Estimates from a network trained on simulations:

| crystal | space group | system | functional | remark | result |
|---|---|---|---|---|---|
| amorphous Si72Ta28 oxide | - | - | ML-r²SCAN | a learned potential made the glass | energy of formation (E_form) -2.92 eV/atom |
| TiSn3O8 | Immm | bromine interstitial defect | an ML model of the study of a defect (r2SCAN, against HSE06's band edges) | further charges may be stable | defect formation energy at mid-gap under the most favorable growth conditions 6.96 eV |
| BaNi2Sn2 | C2/m | - | ML-r²SCAN | - | plasma frequency ω_p 3.73 eV |
| NiPt2Sn6 | P4bm | - | ML-PBEsol | - | estimated energy gap 0.00 eV |
| SrMgP3O2N5 | P21/c | rhodium-for-nitrogen substitution | ML-DD-RSH-CAM | further charges may be stable | acceptor level (0/-1) above E_v 4.21 eV |
| ScIn3/BeTe(001) contact | - | - | ML-r2SCAN with HSE06 band edges | this method failed a lab check | Schottky barrier Φ_n 1.41 eV |
| CdSnAs2 | I-42d | - | ML-r2SCAN+rVV10 | without LO-TO splitting | highest-frequency Γ mode without LO–TO splitting 231 1/cm |
| Pb3Mg on an a-Al2O3 substrate | - | - | ML-r²SCAN | a learned potential made the glass | unrelaxed W_sep 0.86 J/m2 |
| KN2SO2F5 | P21/m | (001) surface | ML-r2SCAN+rVV10 | - | surface energy per unit area 0.15 J/m2 |
| Na2Ti2O5 | C2/m | - | an ML model of an optimally tuned hybrid | - | estimated energy gap 6.13 eV |
| WGe2/Si(111) contact | - | - | ML-r2SCAN with HSE06 band edges | this method failed a lab check | Schottky barrier Φ_n 0.56 eV |
| cubic ScPd3(100) grown on mullite-type Bi2Al4O9(010), lattice match 2 | - | - | ML-r2SCAN+rVV10 | this method failed a lab check | work of separation per unit area 1.44 J/m2 |
| Na2TiO3 | Cmcm | Na vacancy | ML-r2SCAN with HSE06 band edges | further charges may be stable | acceptor level (0/-1) above E_v 1.15 eV |
| hexagonal CdS(0001)B/cubic PbSe(100) heterointerface | - | - | ML-r2SCAN+rVV10 with HSE06 band edges | - | VBO (CdS relative to PbSe) -1.44 eV |
| CsAs2S4 | P-1 | - | ML-HSE06 | - | estimated energy gap 2.32 eV |
| Bi4Sb3Se | Pm | - | ML-r2SCAN+rVV10, quasi-harmonic to first order | - | average linear CTE at room temperature (r2SCAN) 16.5 ×10⁻⁶ K⁻¹ |
| K3Rb6ThIr2F18 | P1 | - | ML-HSE06 | - | estimated energy gap 4.06 eV |
| Hf5Ge2AuC2 | Cmce | - | ML-r²SCAN | - | ρ(300 K) 56 μΩ cm |
| amorphous Al87P13 oxide | - | - | ML-r2SCAN+rVV10 | a learned potential made the glass | tensile modulus 139 GPa |
| Nb4V3Mo4 | Pmc21 | - | ML-r²SCAN | - | rigidity modulus 54 GPa |
| EuBO3 | C2/c | - | ML-HSE06 | - | estimated energy gap 2.98 eV |
| amorphous La0.7Ga0.3O1.5 on monolayer MoTe2 | - | - | ML-r2SCAN with hybrid band edges | a learned potential made the glass; this method failed a lab check | ΔE_c (La0.7Ga0.3O1.5 minus MoTe2) 2.72 eV |
| amorphous 61Y2O3–30.5SiO2–8.5Sc2O3 (mol%) | - | - | ML-r²SCAN | a learned potential made the glass | energy of formation (E_form) -3.47 eV/atom |
| KEr6PaTl2Zn3S16 | P1 | - | ML-r2SCAN+rVV10 | - | m_h* 1.92 mₑ |
| PdGa2 | C2/c | Ga migration by the vacancy mechanism, path: the easiest | ML-HSE06 on a learned potential's paths | - | migration barrier 0.35 eV |
| Mn | P4132 | dilute limit of Cu doping | ML-r²SCAN | - | solution energy relative to the elemental solute 0.01 eV |
| tetragonal MgF2(100)/monoclinic ZrS3(001) heterointerface | - | - | ML-r2SCAN+rVV10 with HSE06 band edges | - | VBO (MgF2 relative to ZrS3) -4.82 eV |
| Li4NH | R-3m | - | ML-HSE06 | - | estimated energy gap 2.59 eV |
| Mg3ZnIn8S16 | Pm | zinc diffusion via vacancies, ion charge: 2, path: the easiest | ML-HSE06 on a learned potential's paths | - | migration barrier 1.30 eV |
| amorphous Al57La34Mo9 oxide | - | - | ML-r2SCAN+rVV10 | a learned potential made the glass | material density 4.72 g/cm^3 |
| C15H19AuClN3O | P-1 | - | ML-r2SCAN and r2SCAN+rVV10 | - | static dielectric constant 4.04 |
| rhombohedral YOF(0001) grown on cubic ZnS(110) | - | - | ML-r2SCAN+rVV10 | this method failed a lab check | work of separation per unit area 0.46 J/m2 |